{"formula": "NiBiAgF6", "sg": "C2/c", "xc": "ML-HSE06", "estimated lowest direct bandgap [eV]": 4.55}